Machine-learning estimates, not calculations

- gallium monophosphide, complex of Co at an interstitial site and Ga-site Be: estimated DFT-HSE06 (remark: shallow levels aren't counted) acceptor ionization energy (0/-) 2.22 eV
- wurtzite GaN in P63mc, Ca on Ga's site next to Na on Ga's site: surrogate DFT-HSE06 (remark: shallow levels aren't counted) acceptor ionization energy (0/-) 1 eV
- hafnium zirconate in Pc, complex of C at an interstitial site and Hf-site Ti, ordered alloy structure: estimated DFT-HSE06 (remark: shallow levels aren't counted) (4+/2+) defect level above the top of the valence band 3.02 eV
- monoclinic HfO2 in P21/c, Cu on Hf's site next to Lu on Hf's site: ML-estimated DFT-HSE06 (remark: shallow levels aren't counted) acceptor ionization energy (0/-) 0.88 eV
- wurtzite AlN in P63mc, Sn on Al's site next to a vacancy of Al: estimated DFT-HSE06 (remark: shallow levels aren't counted) (2+/+) defect level above the top of the valence band 0.22 eV
- rutile titanium(IV) oxide in P4$_{2}$/mnm, complex of the Ti vacancy and Ti-site Ni: surrogate DFT-HSE06 (remark: shallow levels aren't counted) acceptor ionization energy (0/-) 1.03 eV
- β-gallium sesquioxide, complex of Ga-site Mo and Ga-site Al: ML-DFT-HSE06 (remark: shallow levels aren't counted) (3+/2+) defect level above the top of the valence band 1.32 eV
- beta-trisilicon tetranitride, complex of Si-site In and Si-site As: surrogate DFT-HSE06 (remark: shallow levels aren't counted) (2-/4-) defect level above the top of the valence band 5.68 eV
- 3C-carborundum, complex of Si-site In and Si-site Au: ML-predicted DFT-HSE06 (remark: shallow levels aren't counted) (-/2-) defect level above the top of the valence band 1.21 eV
- monoclinic zirconium(IV) oxide, complex of O-site Se and Zr-site Ba: ML-estimated DFT-HSE06 (remark: shallow levels aren't counted) (4+/2+) defect level above the top of the valence band 0.84 eV
- α-aluminum(III) oxide in R$\bar{3}$c, complex of F at an interstitial site and Al-site Ca: ML-predicted DFT-HSE06 (remark: shallow levels aren't counted) (2+/+) defect level above the top of the valence band 0.26 eV
- elemental silicon, complex of a substitutional Ga impurity and a substitutional Al impurity: estimated DFT-HSE06 (remark: shallow levels aren't counted) acceptor ionization energy (0/-) 0.41 eV
- hexagonal La2O3 in P-3m1, N on O's site next to Sc on La's site: estimated DFT-HSE06 (remark: shallow levels aren't counted) acceptor ionization energy (0/-) 2.3 eV
- α-quartz silicon(IV) oxide, complex of O-site Se and O-site As: ML-predicted DFT-HSE06 (remark: shallow levels aren't counted) acceptor ionization energy (0/-) 4.21 eV
- cubic yttrium sesquioxide, complex of Y-site Zr and Y-site C: ML-estimated DFT-HSE06 (remark: shallow levels aren't counted) (0/2-) defect level above the top of the valence band 4.41 eV
- carbon in Fd$\bar{3}$m, complex of vanadium at an interstitial site and a substitutional Pd impurity: ML-DFT-HSE06 (remark: shallow levels aren't counted) (+/0) defect level above the top of the valence band 2.05 eV
- zinc blende SiGe in F$\bar{4}$3m, complex of Si-site O and Ge-site Ag, ordered alloy structure: estimated DFT-HSE06 (remark: shallow levels aren't counted) acceptor ionization energy (0/-) 0.69 eV
- wurtzite ZnO in P63mc, I on O's site next to Li on Zn's site: surrogate DFT-HSE06 (remark: shallow levels aren't counted) (2+/+) defect level above the top of the valence band 0.44 eV
- bixbyite diindium trioxide, complex of In-site Y and O-site C: surrogate DFT-HSE06 (remark: shallow levels aren't counted) (4+/2+) defect level above the top of the valence band 2.22 eV
- diamond-cubic Ge in Fd-3m, Ta on Ge's site next to Te on Ge's site: surrogate DFT-HSE06 (remark: shallow levels aren't counted) (2+/+) defect level above the top of the valence band 0.35 eV
- 2H-tungsten(IV) selenide in P6$_{3}$/mmc, complex of W-site Sn and W-site Nb: ML-DFT-HSE06 (remark: shallow levels aren't counted) acceptor ionization energy (0/-) 0.15 eV
- indium gallium zinc oxide in P2/m, complex of O-site Te and Ga-site Sr, ordered alloy structure: surrogate DFT-HSE06 (remark: shallow levels aren't counted) (4+/3+) defect level above the top of the valence band 0.1 eV
- zinc-blende InP in F-43m, As on In's site next to N on P's site: estimated DFT-HSE06 (remark: shallow levels aren't counted) (2+/+) defect level above the top of the valence band 0.27 eV
- magnesium monoxide, complex of Ni at an interstitial site and Mg-site In: estimated DFT-HSE06 (remark: shallow levels aren't counted) (2+/+) defect level above the top of the valence band 3.49 eV
- disilicon dinitride oxide in Cmc2$_{1}$, complex of Si-site Sr and O-site P: ML-predicted DFT-HSE06 (remark: shallow levels aren't counted) (-/2-) defect level above the top of the valence band 3.71 eV
- α-quartz GeO2 in P3121, interstitial Cl next to interstitial K: ML-DFT-HSE06 (remark: shallow levels aren't counted) (2+/+) defect level above the top of the valence band 2.56 eV
- α-calcium difluoride, complex of Ca-site Ta and Ca-site B: surrogate DFT-HSE06 (remark: shallow levels aren't counted) (3+/2+) defect level above the top of the valence band 4.6 eV